Learned estimates of DFT results for known or invented materials:

amorphous Si0.5Al0.29Mg0.21O1.65 by ML-DFT (r2SCAN) (remark: a learned potential made the glass) => estimated energy gap including band tails 4.38 eV
amorphous Se0.41As0.4Sb0.12S0.07 by ML-r2SCAN+D3 (remark: a learned potential made the glass) => estimated electronic band gap ignoring tail states 1.58 eV
amorphous Sb64Sc24Mg12 oxynitride with 7% N by ML-DFT (r2SCAN) (remark: a learned potential made the glass) => estimated energy gap including band tails 2.61 eV
amorphous Si0.79Mg0.13Ta0.08O1.91 by ML-hybrid DFT (HSE06) (remark: a learned potential made the glass) => estimated energy gap including band tails 5.23 eV
amorphous Si81Ce19 oxide by ML-hybrid DFT (HSE06) (remark: a learned potential made the glass) => estimated energy gap including band tails 4.89 eV
amorphous Si0.67Ti0.23Ta0.1O2.05 by ML-DFT (r2SCAN) (remark: a learned potential made the glass) => estimated energy gap including band tails 3.57 eV
amorphous Si96Ta4 oxide by ML-DFT (r2SCAN) (remark: a learned potential made the glass) => estimated energy gap including band tails 4.99 eV
amorphous Si76Sr15Ti9 oxynitride with 33% N by ML-hybrid DFT (HSE06) (remark: a learned potential made the glass) => estimated energy gap including band tails 3.35 eV